Surrogate-model predictions for real and hypothetical materials (not first-principles results)

ML-r2SCAN predicts that orthorhombic HfScLaBaO₆ in Pbca, No. 61 (remark: without LO-TO splitting) has a maximum zone-center phonon frequency (no LO-TO splitting) of 765 cm⁻¹.
ML-r2SCAN predicts that Sr2SeS in I-42d (remark: without LO-TO splitting) has a maximum zone-center phonon frequency (no LO-TO splitting) of 219 cm⁻¹.
ML-r2SCAN gives cubic TiSeS in P2₁3, No. 198 (remark: without LO-TO splitting) a maximum zone-center phonon frequency (no LO-TO splitting) of 350 cm⁻¹.
ML-r2SCAN+rVV10 predicts that tetragonal Bi₂EuCaCs₂ in P4̄m2, No. 115 (remark: without LO-TO splitting) has a maximum zone-center phonon frequency (no LO-TO splitting) of 161 cm⁻¹.
ML-HSE06 predicts that tetragonal TaCuLi₂S₄ in P4̄2m, No. 111 (remark: without LO-TO splitting) has a maximum zone-center phonon frequency (no LO-TO splitting) of 460 cm⁻¹.
ML-r2SCANh gives tetragonal Mn₂GeS₄ in I4̄2m, No. 121 (remark: without LO-TO splitting) a maximum zone-center phonon frequency (no LO-TO splitting) of 376 cm⁻¹.
ML-r2SCAN gives monoclinic KSO₄ in C2/c, No. 15 (remark: without LO-TO splitting) a maximum zone-center phonon frequency (no LO-TO splitting) of 1263 cm⁻¹.
ML-r2SCAN predicts that trigonal V₂GaK₃O₈ in P3̄m1, No. 164 (remark: without LO-TO splitting) has a maximum zone-center phonon frequency (no LO-TO splitting) of 979 cm⁻¹.
ML-r2SCAN+rVV10 predicts that rhombohedral Rh₃GaNa₄S₈ in R3̄m, No. 166 (remark: without LO-TO splitting) has a maximum zone-center phonon frequency (no LO-TO splitting) of 346 cm⁻¹.
ML-r2SCAN predicts that tetragonal NbHfAlO₆ in P4₂nm, No. 102 (remark: without LO-TO splitting) has a maximum zone-center phonon frequency (no LO-TO splitting) of 836 cm⁻¹.
ML-r2SCAN gives AgBi3S5 in C2/m (remark: without LO-TO splitting) a maximum zone-center phonon frequency (no LO-TO splitting) of 297 cm⁻¹.
ML-r2SCAN predicts that CsGa(SeO3)2 in C2/m (remark: without LO-TO splitting) has a maximum zone-center phonon frequency (no LO-TO splitting) of 880 cm⁻¹.
ML-r2SCAN gives TiO(CO3) in P212121 (remark: without LO-TO splitting) a maximum zone-center phonon frequency (no LO-TO splitting) of 1671 cm⁻¹.
ML-r2SCAN predicts that Sr3Ta2O8 in C2/c (remark: without LO-TO splitting) has a maximum zone-center phonon frequency (no LO-TO splitting) of 794 cm⁻¹.
ML-r2SCAN gives orthorhombic indium antimonate in Imma, No. 74 (remark: without LO-TO splitting) a maximum zone-center phonon frequency (no LO-TO splitting) of 775 cm⁻¹.
ML-r2SCAN+U predicts that orthorhombic NbScSr₄O₈ in Cmmm, No. 65 (remark: without LO-TO splitting) has a maximum zone-center phonon frequency (no LO-TO splitting) of 822 cm⁻¹.